Crystal  Symmetry  Functional  Result
LaPt2Ag2  P4/nmm  ML-r2SCAN+rVV10  wavelength (dip in reflectance) 532 nm
rhombohedral Sc₆ZnGeBi₃S₁₀  R-3m  ML-r²SCAN  interband ε2 (2 eV) 6.30